Estimated by a model fitted to DFT

Pm-3m NdCd(100) on a Pmmn Ag3Sn(001) substrate was studied in surrogate r2SCAN+rVV10, where its work of separation W_sep equals 2.17 J m-2.

Pnma lanthanum ferrite (100) on a Cmc2_1 bismuth metasilicate (110) substrate was studied in surrogate r2SCAN+rVV10, where its work of separation W_sep equals 1.4 J m-2.

Within surrogate r2SCAN+rVV10, R-3m Ti8C5(01-12) on C2/m Ni3Sn4(001) is found to have a work of separation W_sep of 2.34 J m-2.

P6_3/mmc rhenium(0001) on a P6_3/mmc sodium phosphide (0001) substrate was studied in surrogate r2SCAN+rVV10 (remark: this method failed a lab check: work of separation), where its work of separation W_sep equals 1.87 J m-2.